Ti2Cu2PbO8 in I-42d
functional: ML-r2SCAN
G: 55 GPa